Estimates from a network trained on simulations (not first-principles results).

Calculations on Y6Tm4Rh30C5 (C2/m) with ML-r2SCAN meta-GGA yield a plasma energy ħω_p of 2.9 eV. Calculations on CrCu3 (Pm-3m) with ML-r2SCAN meta-GGA yield a plasma energy ħω_p of 4.4 eV. With ML-r2SCAN meta-GGA, we obtain for hexagonal Ba$_6$Sn$_2$Ge (P-62m, No. 189) a plasma energy ħω_p of 0.4 eV. With ML-r2SCAN meta-GGA, we obtain for Sc3TaMn8 (P1) a plasma energy ħω_p of 1.3 eV. Calculations on monoclinic Ti$_2$SeO$_3$ (Pm, No. 6) with ML-r2SCAN+rVV10 yield a plasma energy ħω_p of 1.3 eV. With ML-r2SCAN meta-GGA, we obtain for tetragonal Pt$_9$CuGa$_2$ (P4/mmm, No. 123) a plasma energy ħω_p of 4.7 eV. With ML-r2SCAN meta-GGA, we obtain for tetragonal Al$_2$IrIn (P4/mmm, No. 123) a plasma energy ħω_p of 6.1 eV. Calculations on Hf4PdAsTe2 (P2/m) with ML-r2SCAN+rVV10 yield a plasma energy ħω_p of 3.0 eV. Calculations on tetragonal MoSb$_6$Zn (P4/mmm, No. 123) with ML-r2SCAN meta-GGA yield a plasma energy ħω_p of 2.5 eV. Calculations on TiGaFe (Amm2) with ML-r2SCAN meta-GGA yield a plasma energy ħω_p of 2.2 eV. Calculations on Y3RuZn2 (P4/mmm) with ML-r2SCAN meta-GGA yield a plasma energy ħω_p of 4.2 eV. With ML-r2SCAN meta-GGA, we obtain for trigonal Hf$_4$MgGe$_{14}$Rh$_{15}$ (P-3m1, No. 164) a plasma energy ħω_p of 3.0 eV. Calculations on tetragonal Ni$_2$C (I4/mcm, No. 140) with ML-r2SCAN meta-GGA yield a plasma energy ħω_p of 4.8 eV. Calculations on YbNiIn2 (Cmcm) with ML-r2SCAN meta-GGA yield a plasma energy ħω_p of 3.8 eV. Calculations on monoclinic Y$_5$TaAg$_6$ (C2/m, No. 12) with ML-r2SCAN meta-GGA yield a plasma energy ħω_p of 2.8 eV. With ML-r2SCAN meta-GGA, we obtain for orthorhombic Ba$_2$Al$_2$SiAg (Fmmm, No. 69) a plasma energy ħω_p of 2.4 eV. With ML-r2SCAN+rVV10, we obtain for orthorhombic MgIn$_4$Bi$_2$ (Cmmm, No. 65) a plasma energy ħω_p of 6.1 eV. With ML-r2SCAN meta-GGA, we obtain for tetragonal Ni$_4$GaSi$_7$ (P4/mmm, No. 123) a plasma energy ħω_p of 5.2 eV. Calculations on hexagonal Pb$_2$Sc$_7$N$_6$ (P-6m2, No. 187) with ML-r2SCAN meta-GGA yield an intraband plasma energy at the r2SCAN level of 3.5 eV. With ML-r2SCAN meta-GGA, we obtain for orthorhombic Co$_3$InSn$_5$ (Amm2, No. 38) a plasma energy ħω_p of 2.8 eV. With ML-r2SCAN meta-GGA, we obtain for orthorhombic MgCrGe (Pmm2, No. 25) a plasma energy ħω_p of 2.8 eV. Calculations on orthorhombic Sc$_2$Ti$_9$Al$_2$Ga$_2$Co$_9$ (Pccm, No. 49) with ML-r2SCAN meta-GGA yield a plasma energy ħω_p of 2.0 eV. With ML-r2SCAN meta-GGA, we obtain for hexagonal V$_3$CrB$_4$ (P-6m2, No. 187) a plasma energy ħω_p of 3.2 eV. With ML-r2SCAN meta-GGA, we obtain for monoclinic Y$_4$MgZnGe$_4$ (C2, No. 5) a plasma energy ħω_p of 1.9 eV.